Calculated results with some random noise added

CuAu-I ordered In$_{0.5}$Ga$_{0.5}$As, indium-site vacancy, ordered mixed crystal by approximate HSE06 (remark: v_In can rearrange into a lower defect) => trap level E$_{t}$ − E$_{v}$ (−/2−) 0.34 eV